Surrogate-model predictions

[ML-DFT-HSE06] monoclinic ZrO2 (space group P2_1/c, no. 14), complex of a Nb substitutional on Zr and a Mn substitutional on Zr: complex binding energy (positive if bound) for E_F = E_v + E_g/2 = 0.33 eV
[estimated DFT-HSE06] cubic diamond (C), complex of K at an interstitial site and a substitutional S impurity: complex binding energy (positive if bound) for S_C^0 + K_i^+1 -> (S_C-K_i)^+1 = 0.78 eV
[surrogate DFT-HSE06] 2H-MoS2 (space group P63/mmc), interstitial H next to interstitial K: complex binding energy (positive if bound) for H_i^+1 + K_i^+1 -> (H_i-K_i)^+2 = -0.24 eV
[ML-DFT-HSE06] β-Ga2O3, complex of an Y substitutional on Ga and a Sn substitutional on Ga: complex binding energy (positive if bound) for E_F = E_v + E_g/2 = -0.03 eV
[surrogate DFT-HSE06] sapphire (Al2O3), complex of a Ti substitutional on Al and a P substitutional on Al: complex binding energy (positive if bound) for P_Al^-4 + Ti_Al^-1 -> (P_Al-Ti_Al)^-5 = -0.04 eV
[surrogate DFT-HSE06] monoclinic HfO2 (space group P2_1/c, no. 14), complex of K at an interstitial site and a Mn substitutional on Hf: complex binding energy (positive if bound) for Mn_Hf^-1 + K_i^+1 -> (Mn_Hf-K_i)^0 = 0.86 eV
[estimated DFT-HSE06] diamond cubic Si (space group Fd-3m), interstitial Co next to interstitial Co: complex binding energy (positive if bound) for Co_i^+1 + Co_i^+1 -> (Co_i-Co_i)^+2 = -0.26 eV
[ML-estimated DFT-HSE06] hexagonal La2O3 (space group P-3m1), Ca on La's site next to interstitial O: complex binding energy (positive if bound) for n-type limit, E_F = E_c = 0.11 eV
[ML-estimated DFT-HSE06] bixbyite In2O3 (space group Ia-3, no. 206), complex of a Ti substitutional on In and a Ca substitutional on In: complex binding energy (positive if bound) for Ca_In^-1 + Ti_In^+1 -> (Ca_In-Ti_In)^0 = 0.57 eV
[surrogate DFT-HSE06] rutile TiO2 (space group P42/mnm), F on O's site next to Zr on Ti's site: complex binding energy (positive if bound) for F_O^0 + Zr_Ti^0 -> (F_O-Zr_Ti)^0 = -0.08 eV
[ML-DFT-HSE06] 2H-WSe2, complex of a Sc substitutional on W and an Ag substitutional on W: complex binding energy (positive if bound) for Ag_W^0 + Sc_W^0 -> (Ag_W-Sc_W)^0 = 1 eV
[ML-estimated DFT-HSE06] diamond-cubic Ge (space group Fd-3m), Al on Ge's site next to Zn on Ge's site: complex binding energy (positive if bound) for neutral defects = -0.13 eV
[surrogate DFT-HSE06] 4H-SiC, complex of a Zn substitutional on Si and a Ge substitutional on Si: complex binding energy (positive if bound) for Ge_Si^0 + Zn_Si^-2 -> (Ge_Si-Zn_Si)^-2 = -0.08 eV
[estimated DFT-HSE06] ZB InP, complex of a Si substitutional on In and a N substitutional on P: complex binding energy (positive if bound) for neutral defects = -0.09 eV
[ML-estimated DFT-HSE06] zinc-blende AlAs (space group F-43m), Sn on Al's site next to interstitial Na: complex binding energy (positive if bound) for E_F = E_v + E_g/2 = -0.33 eV
[surrogate DFT-HSE06] 2H-WS2 (space group P6_3/mmc, no. 194), complex of Na at an interstitial site and a Mn substitutional on W: complex binding energy (positive if bound) for neutral defects = 1.12 eV
[ML-DFT-HSE06] sinoite (Si2N2O), complex of an Y substitutional on Si and a B substitutional on Si: complex binding energy (positive if bound) for neutral defects = 1.37 eV
[ML-estimated DFT-HSE06] zinc-blende GaAs (space group F-43m), Sc on Ga's site next to Si on As's site: complex binding energy (positive if bound) for E_F = E_v + E_g/2 = -0.11 eV
[surrogate DFT-HSE06] MgO (space group Fm-3m, no. 225), complex of H at an interstitial site and a Te substitutional on O: complex binding energy (positive if bound) for Te_O^0 + H_i^-1 -> (Te_O-H_i)^-1 = 0.42 eV
[ML-predicted DFT-HSE06] alpha-GaN, complex of a Te substitutional on N and a P substitutional on N: complex binding energy (positive if bound) for P_N^0 + Te_N^+1 -> (P_N-Te_N)^+1 = 0.05 eV
[ML-predicted DFT-HSE06] CuAu-I ordered InGaAs2 (space group P-4m2, no. 115), complex of an As vacancy and a Hf substitutional on In, long-range-ordered alloy: complex binding energy (positive if bound) for Hf_In^+1 + V_As^+1 -> (Hf_In-V_As)^+2 = -0.35 eV
[estimated DFT-HSE06] InGaZnO4 (space group P2/m, no. 10), complex of a Sr substitutional on In and a Sn substitutional on Ga, long-range-ordered alloy: complex binding energy (positive if bound) for Sn_Ga^+1 + Sr_In^0 -> (Sn_Ga-Sr_In)^+1 = 0.05 eV
[ML-estimated DFT-HSE06] α-quartz SiO2 (space group P3221), Fe on Si's site next to interstitial Li: complex binding energy (positive if bound) for Fe_Si^-1 + Li_i^+1 -> (Fe_Si-Li_i)^0 = 1.31 eV
[ML-estimated DFT-HSE06] cubic Y2O3 (space group Ia-3, no. 206), complex of Be at an interstitial site and a Ta substitutional on Y: complex binding energy (positive if bound) for Ta_Y^0 + Be_i^0 -> (Ta_Y-Be_i)^0 = 0.71 eV